Estimates for ideal, clean interfaces

Calculations on B2 ErMg(100) with a hexagonal Tc(10-10) overlayer with ML-predicted r²SCAN+rVV10 yield an ideal work of separation (W_sep) of 3.42 J/m^2.